monoclinic Sc$_3$SbSe$_2$ (C2/c) by ML-r2SCAN+rVV10 → maximum ρλ over the transport axes 20 ×10⁻¹⁶ Ω m²